Within ML-r2SCAN, the silver rhodium phosphide AgRhP in Pnma, No. 62 is found to have a bulk modulus of 146 GPa. Within ML-r²SCAN+rVV10, K4Pm4Mg3CdTe12 in Pccn is found to have a bulk modulus of 29.7 GPa. TiAg5TeIr4Os in F-43m, No. 216 was studied in ML-r2SCAN, where its bulk modulus equals 181 GPa. the titanium manganese nickel germanide Ti2MnNiGe2 in Pmn21, No. 31 was studied in ML-r²SCAN+rVV10, where its bulk modulus equals 141 GPa.